# Estimates from a network trained on simulations for known or invented materials (not first-principles results)

At the ML-r²SCAN+rVV10 level, Ba4 Sb3 (R-3m) shows a G of 10.5 GPa.
According to ML-r²SCANh, Hg2 In3 Mg4 Na3 Te12 (P-1) has a static dielectric constant κ of 11.4.